Task: estimate the ML-r²SCAN result for crystalline NbAl deposited on amorphous HfO2, with 7 O/nm² at the interface (remark: a learned potential made the glass; this method failed a lab check).
Answer: effective work function 3.9 eV

Task: estimate the ML-r²SCAN result for the (120) surface of CuTiNb2O8 [P2].
Answer: ΔE_H2O* (r2SCAN) -1.1 eV

Q: What does ML-DD-RSH-CAM give for substitutional F on the O site (F_{O}) in monoclinic C4H7N3O [#14] (remark: further charges may be stable)?
A: The (1+/0) defect level above the top of the valence band is 3.5 eV.

Task: estimate the ML-r²SCAN result for Zr2MnGe2 [P4/mbm].
Answer: unscreened plasma frequency 2.6 eV